Estimated by a model fitted to DFT

diamond-cubic Ge in Fd-3m, Au on Ge's site next to Bi on Ge's site
functional: ML-HSE06
binding energy Eb for Au_Ge^{-} + Bi_Ge^{+} -> (Au_Ge-Bi_Ge)^{0} (> 0 is attractive): 0.57 eV

hafnon (HfSiO4), Nb–W complex (Nb_Si–W_Si)
functional: ML-predicted HSE06
binding energy Eb for EF at midgap (> 0 is attractive): -0.15 eV

monoclinic HfO2, As–In complex (As_Hf–In_Hf)
functional: ML-estimated HSE06
binding energy Eb for As_Hf^{3-} + In_Hf^{-} -> (As_Hf-In_Hf)^{4-} (> 0 is attractive): -0.38 eV

2H-MoS2 in P63/mmc, #194, Cl–O complex (Cl_S–O_i)
functional: ML-predicted HSE06
binding energy Eb for neutral defects (> 0 is attractive): 0.15 eV

hexagonal GaN, Si–Te complex (Si_Ga–Te_N)
functional: surrogate HSE06
binding energy Eb for Si_Ga^{+} + Te_N^{+} -> (Si_Ga-Te_N)^{2+} (> 0 is attractive): -0.61 eV

alpha-Al2O3 in R-3c, #167, In–H complex (In_Al–H_i)
functional: surrogate HSE06
binding energy Eb for neutral defects (> 0 is attractive): 0.16 eV

indium gallium zinc oxide InGaZnO4 in P2/m, #10, B–Sr complex (B_Ga–Sr_Zn), compositionally ordered alloy
functional: ML-estimated HSE06
binding energy Eb for B_Ga^{0} + Sr_Zn^{0} -> (B_Ga-Sr_Zn)^{0} (> 0 is attractive): 0.48 eV

cubic Y2O3 in Ia-3, #206, Ca–Zn complex (Ca_Y–Zn_Y)
functional: ML-predicted HSE06
binding energy Eb for Ca_Y^{-} + Zn_Y^{0} -> (Ca_Y-Zn_Y)^{-} (> 0 is attractive): 0.27 eV

MgO in Fm-3m, Ti on Mg's site next to Ti on Mg's site
functional: ML-predicted HSE06
binding energy Eb for Ti_Mg^{0} + Ti_Mg^{0} -> (Ti_Mg-Ti_Mg)^{0} (> 0 is attractive): 0.35 eV

monoclinic ZrO2 in P21/c, As on Zr's site next to interstitial O
functional: ML-predicted HSE06
binding energy Eb for As_Zr^{3-} + O_i^{2-} -> (As_Zr-O_i)^{5-} (> 0 is attractive): -0.61 eV

alpha-SnO in P4/nmm, #129, Li–vacancy complex (Li_Sn–V_Sn)
functional: ML-estimated HSE06
binding energy Eb for Li_Sn^{-} + V_Sn^{2-} + 2 h⁺ -> (Li_Sn-V_Sn)^{-} (> 0 is attractive): 0.29 eV

CaF2 in Fm-3m, O on F's site next to interstitial C
functional: surrogate HSE06
binding energy Eb for O_F^{-} + C_i^{-} -> (O_F-C_i)^{2-} (> 0 is attractive): -0.35 eV

hexagonal La2O3, S–Be complex (S_O–Be_i)
functional: ML-estimated HSE06
binding energy Eb for EF at the CBM (> 0 is attractive): 0.39 eV

rutile SnO2 in P42/mnm, Mg on Sn's site next to Si on Sn's site
functional: ML-HSE06
binding energy Eb for EF at midgap (> 0 is attractive): 0.5 eV

cubic In2O3, Be–Zn complex (Be_In–Zn_In)
functional: ML-predicted HSE06
binding energy Eb for EF at midgap (> 0 is attractive): 0.45 eV

low quartz (SiO2), Be–Sc complex (Be_Si–Sc_Si)
functional: surrogate HSE06
binding energy Eb for Be_Si^{-} + Sc_Si^{-} -> (Be_Si-Sc_Si)^{2-} (> 0 is attractive): -0.03 eV

zinc blende GaAs in F-43m, #216, La–N complex (La_Ga–N_As)
functional: ML-estimated HSE06
binding energy Eb for La_Ga^{0} + N_As^{0} -> (La_Ga-N_As)^{0} (> 0 is attractive): 0.75 eV

wurtzite ZnO in P63mc, #186, Si–Be complex (Si_Zn–Be_i)
functional: surrogate HSE06
binding energy Eb for Si_Zn^{2+} + Be_i^{2+} + 2 e⁻ -> (Si_Zn-Be_i)^{2+} (> 0 is attractive): -0.72 eV

cubic BAs, Be–P complex (Be_B–P_B)
functional: estimated HSE06
binding energy Eb for neutral defects (> 0 is attractive): 1.89 eV

β-Ga2O3 in C2/m, #12, Mo–Y complex (Mo_Ga–Y_Ga)
functional: ML-predicted HSE06
binding energy Eb for Mo_Ga^{0} + Y_Ga^{0} -> (Mo_Ga-Y_Ga)^{0} (> 0 is attractive): 0.07 eV

Si-I, Ga–N complex (Ga_Si–N_i)
functional: ML-HSE06
binding energy Eb for EF at the VBM (> 0 is attractive): 0.93 eV

β-Si3N4 in P63/m, P on Si's site next to Y on Si's site
functional: ML-estimated HSE06
binding energy Eb for P_Si^{3-} + Y_Si^{-} -> (P_Si-Y_Si)^{4-} (> 0 is attractive): -0.85 eV

cubic diamond (C), Ag–Mg complex (Ag_C–Mg_C)
functional: ML-HSE06
binding energy Eb for Ag_C^{-} + Mg_C^{2-} -> (Ag_C-Mg_C)^{3-} (> 0 is attractive): 3.8 eV

HfZrO4 in Pc, Ge on Hf's site next to Te on O's site, an ordered alloy
functional: estimated HSE06
binding energy Eb for neutral defects (> 0 is attractive): 1.47 eV

zinc-blende InP in F-43m, Al on In's site next to La on In's site
functional: ML-HSE06
binding energy Eb for EF at midgap (> 0 is attractive): 0.06 eV

sinoite (Si2N2O), Co–Li complex (Co_i–Li_i)
functional: ML-estimated HSE06
binding energy Eb for Co_i^{-} + Li_i^{+} -> (Co_i-Li_i)^{0} (> 0 is attractive): 1.78 eV

4H-SiC in P63mc, #186, C–Cr complex (C_i–Cr_i)
functional: estimated HSE06
binding energy Eb for neutral defects (> 0 is attractive): 3.14 eV

zinc blende SiGe in F-43m, #216, B–Cu complex (B_Ge–Cu_i), compositionally ordered alloy
functional: ML-HSE06
binding energy Eb for B_Ge^{-} + Cu_i^{+} -> (B_Ge-Cu_i)^{0} (> 0 is attractive): 0.5 eV

cubic CdTe, Mn–H complex (Mn_Cd–H_i)
functional: ML-HSE06
binding energy Eb for Mn_Cd^{0} + H_i^{+} -> (Mn_Cd-H_i)^{+} (> 0 is attractive): 0.36 eV

2H-WSe2 in P63/mmc, I on Se's site next to a vacancy of W
functional: surrogate HSE06
binding energy Eb for I_Se^{+} + V_W^{-} -> (I_Se-V_W)^{0} (> 0 is attractive): 1.1 eV

2H-AlN, Sn–Fe complex (Sn_Al–Fe_i)
functional: estimated HSE06
binding energy Eb for neutral defects (> 0 is attractive): 0.71 eV

zinc-blende GaP in F-43m, Fe on Ga's site next to interstitial H
functional: ML-HSE06
binding energy Eb for Fe_Ga^{-} + H_i^{+} -> (Fe_Ga-H_i)^{0} (> 0 is attractive): 1.15 eV